Please note that all values here are machine-learned estimates of the indicated method's results, not actual calculations or measurements. Some random noise has been added.

System: an added Cl atom on top of the layer adjacent to F substituting for S in single-layer WS2; functional: ML-predicted hybrid DFT (HSE06); pair binding strength (energy by which the neutral pair lies below its separate neutral constituents): 1.8 eV.
In the ML-predicted hybrid DFT (HSE06) description of a complex of a molybdenum substitutional on tin and a bromine substitutional on oxygen in rutile SnO₂ (P4₂/mnm), the binding energy E_b (> 0 is attractive) for neutral pair from neutral constituents is about 2.34 eV.
The work of separation (relaxed, with the impurity staying on whichever surface gives the lower energy) obtained with ML-predicted DFT (r2SCAN) for a layer of NiAl(110) on a substrate of ThO2(111) (fluorite structure) with 1.2e15 B atoms per square centimetre sandwiched between them (remark: not checked against measurements) is 0.78 J m⁻².
Checked the ML-predicted hybrid DFT (HSE06) binding energy Eb (neutral defects, energy released on pairing) for a Hf–As defect pair (Hfᵢ–As_Zn) in ZnSe and got about 3.0 eV.
